Estimates for ideal, clean interfaces

ML-estimated r2SCAN+rVV10 predicts that Pm-3n Nb3Sn(110) on P63/mcm Ti5Si3(10-10) has a work of separation of 4.57 J/m².
ML-estimated r2SCAN+rVV10 gives an Y2BiO2(103) (I4/mmm)/Mo3B2(201) (P4/mbm) junction a work of separation of 1.98 J/m².
ML-estimated r2SCAN+rVV10 predicts that P213 PdGa(110) on R-3c AlF3(10-14) (remark: this method failed a lab check: work of separation) has a work of separation of 0.37 J/m².
ML-estimated r2SCAN+rVV10 predicts that a SmSI(0001) (R-3m)/Cu2ZnGeSe4(001) (I-42m) junction has a work of separation of 0.25 J/m².
ML-estimated r2SCAN+rVV10 predicts that a ScS(100) (Fm-3m)/SrZrO3(100) (Pm-3m) junction (remark: this method failed a lab check: work of separation) has a work of separation of 1.02 J/m².
ML-estimated r2SCAN+rVV10 predicts that a CuTe(001) (Pmmn)/Pt2Si(101) (I4/mmm) junction has a work of separation of 0.86 J/m².
ML-estimated r2SCAN+rVV10 predicts that a NiS(10-11) (R3m)/Pd(111) (Fm-3m) junction has a work of separation of 2.54 J/m².
ML-estimated r2SCAN+rVV10 gives a Ni3C(10-14) (R-3c)/LaSn3(100) (Pm-3m) junction a work of separation of 3.47 J/m².
ML-estimated r2SCAN+rVV10 predicts that I4/mmm Gd2BiO2(001) on Cmce Ba2PdF6(100) (remark: this method failed a lab check: work of separation) has a work of separation of 3.78 J/m².
ML-estimated r2SCAN+rVV10 gives a TaSi2(0001) (P6422)/CdCN2(11-20) (R-3m) junction (remark: this method failed a lab check: work of separation) a work of separation of 1.5 J/m².
ML-estimated r2SCAN+rVV10 gives a TiAl(101) coating on Mo-terminated Mo2B(001) (remark: this method has passed no lab check, and failed one on pairs that react) a work of separation of 4.58 J/m².
ML-estimated r2SCAN+rVV10 predicts that a Mo3Ga(110) (Pm-3n)/SiO2(01-11) (P3221) junction (remark: this method failed a lab check: work of separation) has a work of separation of 2.42 J/m².